According to ML-r2SCAN, KNa3Li12Si4O16 [C2] has a static relative permittivity of 8.0.
At the ML-r2SCAN+rVV10 level, a (011) slab of titanium tetrafluoride (TiF4) [Pnma] shows a surface energy σ of 0.23 J/m2.
At the ML-r2SCAN level, Cu3Zn3Ge4 [Im-3m] shows a predicted bandgap of 0.00 eV.
At the ML-r2SCAN level, magnesium acetylide (MgC2) [P6/mmm] shows a predicted bandgap of 0.00 eV.
According to ML-r2SCAN+U, SrCu3Ti4O12 [Im-3] has a ΔHf of -2.61 eV per atom.
At the ML-r2SCAN+rVV10 level, a-Se67As33 (remark: a learned potential made the glass) shows a formation energy per atom of -0.01 eV per atom.
According to ML-r2SCAN, the (110) surface of Sr4Sb3CoO12 [P4/mnc] has a surface energy σ of 0.86 J/m2.
At the ML-r2SCAN+rVV10 with HSE06 band edges level, Fm-3m MgSe(100) on P4mm PbTiO3(210) shows a VBM of MgSe relative to PbTiO3 of 1.02 eV.